Approximate values from a learned model (not calculations):

ML-RPBE gives the Dy3Ru2Sb3 (041) surface in Cmcm a RPBE adsorption energy of CO of -2.18 eV.